Machine-learning estimates, not calculations

{"formula": "LiGa (111) [Fd3̄m]/K₃As (0001) [P6₃/mmc] junction", "xc": "surrogate r2SCAN+rVV10", "remark": "this method failed a lab check: work of separation", "work of separation [J/m²]": 0.62}
{"formula": "F-43m LiAlSi(110) on Fm-3m PbSe(110)", "xc": "surrogate r2SCAN+rVV10", "work of separation [J/m²]": 1.09}
{"formula": "La₂TiO₅ (100) [Pnma]/V₂MoO₈ (010) [Cmm2] junction", "xc": "surrogate r2SCAN+rVV10", "work of separation [J/m²]": 2.16}
{"formula": "NbPd₃ (101) [I4/mmm]/Tc (0001) [P6₃/mmc] junction", "xc": "surrogate r2SCAN+rVV10", "work of separation [J/m²]": 4.98}
{"formula": "Ti₅Te₄ (110) [I4/m]/NiS (112̄0) [R3m] junction", "xc": "surrogate r2SCAN+rVV10", "work of separation [J/m²]": 0.84}
{"formula": "TaSe₃ (001) [P2₁/m]/Bi₂MgO₆ (110) [P4₂/mnm] junction", "xc": "surrogate r2SCAN+rVV10", "remark": "this method failed a lab check: work of separation", "work of separation [J/m²]": 1.08}
{"formula": "Sr₃SnO (100) [Pm3̄m]/Ta₂B (001) [I4/mcm] junction", "xc": "surrogate r2SCAN+rVV10", "work of separation [J/m²]": 1.92}
{"formula": "Ir₃Ge₇ (110) [Im3̄m]/W (110) [Im3̄m] junction", "xc": "surrogate r2SCAN+rVV10", "work of separation [J/m²]": 3.89}
{"formula": "FeNi₃ (111) [Pm3̄m]/TiAl (101) [P4/mmm] junction", "xc": "surrogate r2SCAN+rVV10", "work of separation [J/m²]": 4.6}
{"formula": "CaMg₂N₂ (0001) [P3̄m1]/CdSnAs₂ (101) [I4̄2d] junction", "xc": "surrogate r2SCAN+rVV10", "work of separation [J/m²]": 0.65}
{"formula": "Nb₃Pt (100) [Pm3̄n]/AlN (112̄0) [P6₃mc] junction", "xc": "surrogate r2SCAN+rVV10", "remark": "this method failed a lab check: work of separation", "work of separation [J/m²]": 3.15}
{"formula": "MgTe (101̄0) [P6₃mc]/SrCaGe (100) [Pnma] junction", "xc": "surrogate r2SCAN+rVV10", "work of separation [J/m²]": 0.83}
{"formula": "NbO (100) [Pm3̄m]/Fe₂O₃ (0001) [R3̄c] junction", "xc": "surrogate r2SCAN+rVV10", "remark": "this method failed a lab check: work of separation", "work of separation [J/m²]": 2.63}
{"formula": "Fm-3m Ag(110) on Fd-3m Fe3O4(100)", "xc": "surrogate r2SCAN+rVV10", "work of separation [J/m²]": 1.27}
{"formula": "HfH₂ (101) [I4/mmm]/NaH (100) [Fm3̄m] junction", "xc": "surrogate r2SCAN+rVV10", "remark": "this method failed a lab check: work of separation", "work of separation [J/m²]": 0.83}
{"formula": "P63/mmc Mg(0001) on I4/mmm In(101)", "xc": "surrogate r2SCAN+rVV10", "work of separation [J/m²]": 1.14}